Estimates from a network trained on simulations for real and hypothetical materials (not calculations)

formula & space group & case & theory & remark & result \\
\hline
Mg7TiIn5Pd & Pm, #6 & - & ML-r²SCAN+rVV10 & - & estimated bandgap 0.00 eV \\
NiRu4Ir & Amm2, #38 & - & ML-r2SCAN & - & plasma frequency 4.96 eV \\
Lu2HfSnS6 & Pm & - & ML-r²SCAN+rVV10 & - & m_e* 0.74 m0 \\
ordered Hf1.5Ti1.5C2Zn & P3m1, #156 & - & ML-r2SCAN & - & bulk elastic modulus 157 GPa \\
Te4W2Se3O21 & Pbcn, #60 & for T = 300 K & ML-r²SCAN+rVV10 & - & isotopically pure lattice thermal conductivity 1.22 W/m-K \\
Cr3Pt22Al7 & Fmmm, #69 & - & ML-r2SCAN & - & bulk elastic modulus 225 GPa \\
SrHgO2(21-30) slab & P6_3/mcm, #193 & - & ML-r²SCAN+rVV10 & - & surface energy σ 0.63 J m-2 \\
R3c BiFeO3(11-20) on P-3m1 ZrS2(0001) & - & - & ML-r²SCAN+rVV10 & this method failed a lab check & W_sep 0.46 J m-2 \\
Sr3B2S6 & C2/m & - & ML-r²SCAN and r²SCAN+rVV10 & - & ε_∞ 4.18 \\
junction between CdSe1−xTex (x = 0.1875) and HgxCd1−xSe (x = 0.1875) on a (001) GaSb substrate & - & - & ML-HSE06 + SOC & this method failed a lab check & band offset CBM(Hg0.1875Cd0.8125Se) − CBM(CdSe0.8125Te0.1875) -0.32 eV \\
RbHTeOF4(1 0 -1) slab & P2_1, #4 & from the bulk band edges & ML-HSE06 & - & E_vac − E_VBM 8.21 eV \\
junction between Si1−xGex (x = 0.625) and Si1−xGex (x = 0.96875) on a (110) GaAs substrate & - & - & ML-HSE06 + SOC & this method failed a lab check & band offset VBM(Si0.375Ge0.625) − VBM(Si0.03125Ge0.96875) -0.23 eV \\